Neural-network predictions for possibly hypothetical materials

1. Mn4Co8Ge3P (space group I4/mmm): ML-r²SCAN predicted band gap 0.00 eV